Task: estimate the ML-r2SCAN+rVV10 with HSE06 band edges result for C2/c GdNbO4(010) on Fm-3m CaS(100) (remark: 4f levels left out).
Answer: valence band offset ΔEv (positive if lower in CaS) -2.61 eV

Task: estimate the ML-HSE06 + SOC result for the In0.8125Al0.1875As0.875Sb0.125/In0.5Al0.125Ga0.375Sb heterojunction (substrate: GaSb(001)) (remark: this method failed a lab check).
Answer: valence band offset ΔEv (positive if lower in In0.5Al0.125Ga0.375Sb) -0.65 eV